Rough figures, taken from calculations and perturbed at random

approximate HSE06 predicts that one C atom in an interstitial position next to the H interstitial in 4H-SiC has a position of the 0/-1 level above the VBM of 2.62 eV.
approximate HSE06 predicts that the Ta_Zr-H_i complex in monoclinic ZrO2 has a 0/-1 ionization level above the VBM of 5.1 eV.
approximate HSE06 gives one O atom in an interstitial position and one Cl atom in place of a host O atom side by side in α-Al2O3 (remark: at or just beyond a band edge in HSE06) a transition level above valence band (-1/-3) of 7.9 eV.
approximate HSE06 gives a complex of C at a N site and a C_N substitution in zinc-blende BN a -1/-2 thermodynamic level (from VBM) of 2.84 eV.
approximate HSE06 gives an Y_Hf substitution paired with substitutional Zr on the Hf sublattice in monoclinic HfO2 a (+1/0) level measured from the valence band maximum of 0.85 eV.
approximate HSE06 gives the Zn-on-Ga substitution and C on the N sublattice on neighbouring sites in hexagonal GaN a transition level above valence band (-1/-2) of 2.37 eV.
approximate HSE06 gives Ag on Si's site next to interstitial H in c-Si (remark: at or just beyond a band edge in HSE06) an energy of the -1/-2 transition above the valence band top of 1.03 eV.
approximate HSE06 gives Mg replacing a Sn atom in rutile SnO2 (P42/mnm) (remark: the host may rearrange around Mg_Sn(+1)) a position of the +1/0 level above the VBM of 0.79 eV.